Machine-learning estimates, not calculations

1. P63/mmc Ru(0001) on C2/m SrBi2O4(100): estimated r2SCAN+rVV10 (remark: this method failed a lab check: work of separation) work of interfacial separation 1.08 J m-2
2. film of tetragonal CuAl$_{2}$(101) on cubic SrTl(110): estimated r2SCAN+rVV10 work of interfacial separation 1.72 J m-2
3. film of TiSi$_{2}$(001) [Fddd] on tetragonal AlInAs$_{2}$(001) [zincblende (100)]: estimated r2SCAN+rVV10 (remark: this method failed a lab check: work of separation) work of interfacial separation 1.32 J m-2
4. film of orthorhombic LaRh(010) on tetragonal Pb$_{2}$ZrTiO$_{6}$(110) [perovskite (100)]: estimated r2SCAN+rVV10 (remark: this method failed a lab check: work of separation) work of interfacial separation 2.58 J m-2
5. film of rhombohedral HgIn(01$\bar{1}$2) on hexagonal MoSe$_{2}$(0001): estimated r2SCAN+rVV10 (remark: this method failed a lab check: work of separation) work of interfacial separation 0.48 J m-2
6. film of cubic ErSb(100) on β-Mo$_{2}$N(101): estimated r2SCAN+rVV10 work of interfacial separation 2.8 J m-2
7. film of fcc Rh(110) on orthorhombic Sr$_{2}$Nb$_{2}$O$_{7}$(010): estimated r2SCAN+rVV10 (remark: this method failed a lab check: work of separation) work of interfacial separation 1 J m-2
8. film of cubic LaPt$_{2}$(111) on L12 CuAu$_{3}$(111): estimated r2SCAN+rVV10 work of interfacial separation 2.91 J m-2